Compound & Symmetry & Case & Functional & Remark & Result \\
\hline
TiO$_{2}$ & Fd-3m, #227 & vacancy on the oxygen sublattice (V$_{\mathrm{O}}$), at the chemical potential limit most favorable to the defect & ML-r2SCAN with HSE06 band edges & further charges may be stable & formation energy with Fermi level in mid gap -0.73 eV \\
Ag2MgSiSe3S & Cm & In on Si's site, in the growth that favours it most & ML-r2SCAN with HSE06 band edges & further charges may be stable & formation energy with Fermi level in mid gap 0.20 eV \\
BaSe$_{3}$ & P-42$_{1}$m, #113 & bismuth on the selenium site (Bi$_{\mathrm{Se}}$), at the chemical potential limit most favorable to the defect & ML-r2SCAN+rVV10 with HSE06 band edges & further charges may be stable & formation energy with Fermi level in mid gap 1.28 eV \\
Al$_{2}$GeSe & I-42d, #122 & germanium antisite on the selenium site (Ge$_{\mathrm{Se}}$) & an ML model of the study of a defect (r2SCAN, against HSE06's band edges) & further charges may be stable & defect's formation energy in mid-gap, under the growth that favours it 1.13 eV \\
GdMgB$_{5}$O$_{10}$ & P2$_{1}$/c, #14 & silver interstitial defect (Ag$_{\mathrm{i}}$) & an ML model of the study of a defect (r2SCAN, against HSE06's band edges) & further charges may be stable & defect's formation energy in mid-gap, under the growth that favours it 4.43 eV \\
ordered Ga$_{0.75}$Al$_{0.25}$N & Cm, #8 & silicon on the aluminum site (Si$_{\mathrm{Al}}$) & an ML model of the study of a defect (r2SCAN, against HSE06's band edges) & further charges may be stable & defect's formation energy in mid-gap, under the growth that favours it -0.40 eV \\
CaSi(BO$_{3}$)$_{2}$ & R-3, #148 & arsenic on the silicon site (As$_{\mathrm{Si}}$), at the chemical potential limit most favorable to the defect & ML-r2SCAN with HSE06 band edges & further charges may be stable & formation energy with Fermi level in mid gap 1.44 eV \\
ZrS$_{2}$ & P-3m1, #164 & nitrogen on the sulfur site (N$_{\mathrm{S}}$) & an ML model of the study of a defect (r2SCAN+rVV10, against HSE06's band edges) & further charges may be stable & defect's formation energy in mid-gap, under the growth that favours it 1.20 eV \\
Ba$_{2}$Ti$_{4}$Cd$_{3}$SiO$_{15}$ & I-43m, #217 & vacancy on the titanium sublattice (V$_{\mathrm{Ti}}$), at the chemical potential limit most favorable to the defect & ML-r2SCAN with HSE06 band edges & further charges may be stable & formation energy with Fermi level in mid gap 4.21 eV \\
YBiSc₂S₆ (yttrium bismuth scandium sulfide) & R3 & point defect S_Sc, at the chemical potential limit most favorable to the defect & ML-r2SCAN+rVV10 with HSE06 band edges & further charges may be stable & formation energy with Fermi level in mid gap 1.41 eV \\
Ir$_{2}$S$_{3}$ & Pbcn, #60 & hydrogen interstitial defect (H$_{\mathrm{i}}$), at the chemical potential limit most favorable to the defect & ML-r2SCAN with HSE06 band edges & further charges may be stable & formation energy with Fermi level in mid gap 2.04 eV \\
Li2CeAs2 & P-3m1 & Li vacancy, in the growth that favours it most & ML-r2SCAN with HSE06 band edges & further charges may be stable & formation energy with Fermi level in mid gap 0.69 eV \\